I-4 BAsO4(100) on Pmc21 ScAlN2(100) [wurtzite (11-20)]; ML-r2SCAN+rVV10 with HSE06 band edges; valence-band offset (film minus the substrate): -3.21 eV